Estimates, from a fitted model

For each compound: ML-estimated enthalpy of formation [eV/atom]; ML-estimated volume per atom [Å³]
PaCdI$_{2}$Br$_{5}$, -1.25, 34.9
Li2ThF6, -3.89, 11.85
Rb2NaPuBr6, -2.00, 36.1
polonium dibromide (Pmmm), -0.44, 34.1
UNiS$_{4}$, -1.06, 19.10
UB2Mo2, -0.43, 13.27
NpS$_{2}$, -1.84, 20.6
U$_{2.3}$Ti$_{0.7}$O$_{6}$, -3.61, 13.23